crystal & symmetry & case & theory & remark & result \\
\hline
monoclinic AgBaLaSe$_{3}$ & #11 & $\mathrm{Mn_{La}}$, in the growth that favours it most & ML-r2SCAN with HSE06 band edges & further charges may be stable & E$_{form}$ (E$_{F}$ at midgap) 0.9 eV \\
orthorhombic Ir$_{8}$Na$_{5}$Ni$_{5}$O$_{24}$ & #38 & - & ML-r²SCAN & - & bulk modulus K 118 GPa \\
tetragonal Cu$_{2}$S$_{4}$SbTl & #121 & (103) facet & ML-r2SCAN+rVV10 & - & surface energy σ 0.4 J m⁻² \\
amorphous Ge38As8Sb38Se16 & - & - & ML-r2SCAN+rVV10 & a learned potential made the glass & energy of formation ΔE$_{f}$ 0.1 eV/atom \\
hexagonal La$_{3}$MgS$_{5}$ & #193 & S–Mg antisite pair, charge: 0 & ML-r2SCAN+rVV10 & - & total energy change on exchanging the positions of two nearby atoms 3.9 eV \\
TaN(11$\bar{2}$0) (P$\bar{6}$m2)/tetragonal AgInS$_{2}$(110) junction & - & - & ML-r2SCAN+rVV10 & this method failed a lab check & work of separation 2.3 J m⁻² \\
fcc Sn & - & (110) facet & ML-BEEF-vdW, on RPBE's structures & - & BEEF-vdW oxygen adsorption energy E$_{ads}$ 0.4 eV \\
triclinic Fe$_{3}$Al$_{2}$Si$_{3}$(001)/cubic CsH(100) interface & - & - & ML-r2SCAN+rVV10 with HSE06 band edges & - & valence band offset (Fe$_{3}$Al$_{2}$Si$_{3}$ relative to CsH) 2.3 eV \\